Gd2H6B3C3P5O20 in Cc was studied in ML-DFT-HSE06, where its estimated band-gap energy equals 6.06 eV.
ordered Cs$_{0.25}$Rb$_{0.75}$PaCl$_{6}$ in Imma, no. 74 was studied in ML-DFT-HSE06, where its estimated band-gap energy equals 3.85 eV.
Within ML-DFT-HSE06, MgZn$_{8}$SiAg$_{2}$S$_{12}$ in Cm, no. 8 is found to have an estimated band-gap energy of 2.78 eV.
ScKGe$_{2}$O$_{6}$ in C2/c, no. 15 was studied in ML-DD-RSH-CAM with spin-orbit coupling, where its estimated band-gap energy equals 7.69 eV.
Within ML-DFT-HSE06, Ga$_{4}$Bi$_{2}$Se$_{9}$ in Pbam, no. 55 is found to have an estimated band-gap energy of 2.07 eV.
Within ML-DFT-HSE06, C$_{6}$H$_{7}$BrClN in P$\bar{1}$, no. 2 is found to have an estimated band-gap energy of 4.02 eV.
MnCuH$_{22}$C$_{18}$N$_{8}$O$_{12}$ in P$\bar{1}$, no. 2 was studied in ML-DFT-HSE06, where its estimated band-gap energy equals 2.98 eV.
Li$_{4}$Na$_{8}$Se$_{2}$O in R$\bar{3}$m, no. 166 was studied in ML-DFT-HSE06, where its estimated band-gap energy equals 0.00 eV.